# Predictions of a model fitted to DFT for real and hypothetical materials (not first-principles results)

ML-r2SCAN gives Ti3Rh5/Si(100), with Zn segregation an areal energy density of the interface of 0.23 J m-2.
ML-r2SCAN gives HfB2/AlGaN2(0001) an areal energy density of the interface of 0.12 J m-2.
ML-r2SCAN gives Gd3Si5/GaN(10-10) an areal energy density of the interface of 0.49 J m-2.
ML-r2SCAN gives Ta5B6 on GaAs(110) an areal energy density of the interface of 1.75 J m-2.
ML-r2SCAN gives Au3In/BP(001) an areal energy density of the interface of 0.75 J m-2.
ML-r2SCAN predicts that Ru2Si/InAlP2(110) has an areal energy density of the interface of 0.71 J m-2.
ML-r2SCAN gives PdCu3/AlGaAs2(001) an areal energy density of the interface of 0.72 J m-2.
ML-r2SCAN predicts that YGe/AlAs(001) has an areal energy density of the interface of -0.21 J m-2.
ML-r2SCAN predicts that NbO/In2AsP(001) has an areal energy density of the interface of -0.33 J m-2.
ML-r2SCAN gives Hf3Rh5/AlGaN2(10-10) an areal energy density of the interface of 1.20 J m-2.
ML-r2SCAN gives Ni2Ge/GaSb(100) an areal energy density of the interface of 0.91 J m-2.
ML-r2SCAN predicts that Cu3Se2/BAs(001) has an areal energy density of the interface of 0.39 J m-2.